# ML estimates for real and hypothetical materials (not calculations)

ML-r2SCAN+rVV10 run on amorphous Si59Al21Y15B5 oxynitride with 28% N (remark: a learned potential made the glass) finished: energy of formation ΔE_f = -2.55 eV/atom
ML-r2SCAN+rVV10 run on amorphous Al31Sb14Se55 (remark: a learned potential made the glass) finished: energy of formation ΔE_f = -0.72 eV/atom
ML-r2SCAN+rVV10 run on a-Ge0.04As0.17S0.79 (remark: a learned potential made the glass) finished: energy of formation ΔE_f = 0.00 eV/atom
ML-r2SCAN+rVV10 run on Ag0.79Ga0.21 metallic glass (remark: a learned potential made the glass) finished: energy of formation ΔE_f = 0.01 eV/atom
ML-r2SCAN+rVV10 run on a-HfSrOxNy (Hf:Sr = 62:38, O:N = 29:71) (remark: a learned potential made the glass) finished: energy of formation ΔE_f = -2.12 eV/atom
ML-r2SCAN+rVV10 run on a-Y0.51Nb0.26Zr0.23O1.875 (remark: a learned potential made the glass) finished: energy of formation ΔE_f = -3.57 eV/atom
ML-r2SCAN+rVV10 run on a-Si–B–H (51 at.% Si, 32 at.% B and 17 at.% H, ρ = 2.081 g/cm³) (remark: a learned potential made the glass) finished: energy of formation ΔE_f = 0.23 eV/atom
ML-r2SCAN+rVV10 run on a-Ti0.22Hf0.21Te0.57 (remark: a learned potential made the glass) finished: energy of formation ΔE_f = -0.61 eV/atom